Estimates from a network trained on simulations for possibly hypothetical materials (not simulated directly):

a-As-Se-S-Si (28 at.% Se, 16 at.% S and 10 at.% Si, balance As) by ML-DFT-HSE06 (remark: a learned potential made the glass) → predicted bandgap without tail states 2.26 eV